YTb2PTe3 [P21/m], (001) surface by ML-RPBE → RPBE-calculated adsorption energy E_ads for OH 0.06 eV
La2Pd2Sn [P4/mbm, No. 127], (201) slab by an ML model of the study of adsorption in HSE06+D4 (starting from r²SCAN's structures) → energy change on chlorine adsorption using the HSE06 hybrid functional with Grimme's D4 dispersion -2.51 eV
Co4SiSb3 [Pm, No. 6], (011) slab by ML-DFT (r2SCAN) → H adsorption energy (r2SCAN) -0.58 eV
TaZnPt2 [Pmmn, No. 59], (001) slab by ML-RPBE → adsorption energy of atomic hydrogen at the GGA-RPBE level -0.16 eV
CeCu2Ge2 [I4/mmm, No. 139], (103) slab by ML-DFT (r2SCAN) → adsorption energy of NH3 calculated with the r²SCAN functional -0.87 eV
Ce3DyMg2P6Rh9 [Immm, No. 71], (010) slab by ML-RPBE → RPBE-calculated adsorption energy E_ads for OH -1.46 eV
Zr3S4 [P63/m, No. 176], (30-31) slab by ML-DFT (r2SCAN) → adsorption energy of H2O calculated with the r²SCAN functional -1.27 eV
La3PdC [C2/m, No. 12], (31-1) slab by ML-DFT (r2SCAN) → adsorption energy of NH3 calculated with the r²SCAN functional -0.85 eV
HfMnGe [P4/nmm, No. 129], (001) slab by ML-RPBE → adsorption energy of atomic carbon at the GGA-RPBE level 2.21 eV
Y2Se3O12 [Pba2, No. 32], (100) slab by ML-RPBE → adsorption energy of atomic oxygen at the GGA-RPBE level 3.24 eV
NiPtSn [P63/mmc, No. 194], (10-11) slab by ML-RPBE → adsorption energy of atomic hydrogen at the GGA-RPBE level -0.15 eV
TiW2Mn [F-43m, No. 216], (100) slab by ML-DFT (r2SCAN) → adsorption energy of CO calculated with the r²SCAN functional -3.13 eV
LaY3Sb4 [Cmmm, No. 65], (201) slab by an ML model of the study of adsorption in HSE06+D4 (starting from r²SCAN's structures) → energy change on oxygen adsorption using the HSE06 hybrid functional with Grimme's D4 dispersion -0.28 eV
Ta5Ga3 [I4/mcm, No. 140], (001) slab by ML-RPBE → RPBE-calculated adsorption energy E_ads for CH3 -0.12 eV
zinc zirconate (ZnZrO3) [R-3, No. 148], (11-20) slab by an ML model of the study of adsorption in HSE06+D4 (starting from r²SCAN's structures) → energy change on fluorine adsorption using the HSE06 hybrid functional with Grimme's D4 dispersion 0.86 eV
HfLi3Zn4 [Pm-3m, No. 221], (110) slab by ML-RPBE → adsorption energy of atomic hydrogen at the GGA-RPBE level -0.52 eV